These calculated values have been blurred a little, so none is exact

[approximate HSE06] ferroelectric orthorhombic HfO2, 1NN complex of Sc occupying one Hf site with Sr occupying one Hf site (remark: the host may rearrange around Sc_Hf–Sr_Hf(+1); the host may rearrange around Sr_Hf(+1)): binding energy of the complex formed via Sc_Hf(0) + Sr_Hf(+1) → Sc_Hf–Sr_Hf(+1) = 0.32 eV
[approximate HSE06] wurtzite GaN in P63mc, 1NN complex of the Fe_Ga substitutional defect with the Li-on-Ga substitution: binding energy at E_F = the valence band's top = 0.47 eV